Output of a DFT surrogate for real and hypothetical materials (not first-principles results):

When NaBeN (space group R3m, rhombohedral) (temperature: 300 K) is calculated with ML-DFT-r2SCAN, the isotopically pure lattice thermal conductivity is 31 W/(m K).